Estimated by a model fitted to DFT

ML-predicted r2SCAN+rVV10 run on cubic MnS(100) deposited on cubic Lu2Ti2O7(100) finished: work of interfacial separation = 0.99 J/m^2
ML-predicted r2SCAN+rVV10 run on Mo(110) on a Pd2Si(0001) (Fe2P type) substrate (remark: this method has passed no lab check, and failed one on pairs that react) finished: work of separation (WoS) = 3.87 J/m^2
ML-predicted r2SCAN+rVV10 run on cubic Mo3Ga(111) deposited on hexagonal Ru(10-10) finished: work of interfacial separation = 5.12 J/m^2
ML-predicted r2SCAN+rVV10 run on fcc Pt(111) deposited on cubic Bi4Si3O12(100) (remark: this method failed a lab check: work of separation) finished: work of interfacial separation = 1.26 J/m^2
ML-predicted r2SCAN+rVV10 run on hexagonal Ru(0001) deposited on tetragonal Hf2Ge(112) finished: work of interfacial separation = 4.43 J/m^2
ML-predicted r2SCAN+rVV10 run on Zr(0001) on a Ti-terminated Ti5Si3(0001) (Mn5Si3 type) substrate (remark: this method has passed no lab check, and failed one on pairs that react) finished: work of separation (WoS) = 3.3 J/m^2
ML-predicted r2SCAN+rVV10 run on P63/mmc Zn(0001) on P-3m1 Mg3Sb2(10-11) (remark: this method failed a lab check: work of separation) finished: work of interfacial separation = 0.67 J/m^2
ML-predicted r2SCAN+rVV10 run on trigonal La2O3(0001) deposited on trigonal CaI2(0001) finished: work of interfacial separation = 0.24 J/m^2
ML-predicted r2SCAN+rVV10 run on P63/mmc V2AlC(0001) on Pn-3m Cu2O(111) (remark: this method failed a lab check: work of separation) finished: work of interfacial separation = 3.91 J/m^2
ML-predicted r2SCAN+rVV10 run on Pm-3m TbHg(100) on C2/m ZnV2O6(201) (remark: this method failed a lab check: work of separation) finished: work of interfacial separation = 3.49 J/m^2
ML-predicted r2SCAN+rVV10 run on AgMg(110) on VSi-ended V3Si(001) (A15 structure) (remark: this method has passed no lab check, and failed one on pairs that react) finished: work of separation (WoS) = 2.58 J/m^2
ML-predicted r2SCAN+rVV10 run on cubic YP(100) deposited on orthorhombic Pd2B(010) finished: work of interfacial separation = 1.81 J/m^2
ML-predicted r2SCAN+rVV10 run on tetragonal CoPt(101) deposited on rhombohedral Sr2NBr(0001) (remark: this method failed a lab check: work of separation) finished: work of interfacial separation = 0.37 J/m^2
ML-predicted r2SCAN+rVV10 run on Cu3Au-type PaIr3(100) deposited on rock-salt LiF(100) (remark: this method failed a lab check: work of separation) finished: work of interfacial separation = 0.74 J/m^2
ML-predicted r2SCAN+rVV10 run on cubic LaSb(100) deposited on cubic HfPdSn(100) (remark: this method failed a lab check: work of separation) finished: work of interfacial separation = 2.15 J/m^2
ML-predicted r2SCAN+rVV10 run on I4/mmm CaO2(001) on Fm-3m Li3Sb(100) finished: work of interfacial separation = 1.09 J/m^2